{"compound": "Ag₅Zn₆Ga", "space_group": "Immm", "method": "ML-r²SCAN", "percentage of solar radiation absorbed by an opaque slab [%]": 18.6}
{"compound": "SnPt₉Ga₂", "space_group": "P4/mmm", "method": "ML-r²SCAN", "percentage of solar radiation absorbed by an opaque slab [%]": 40.8}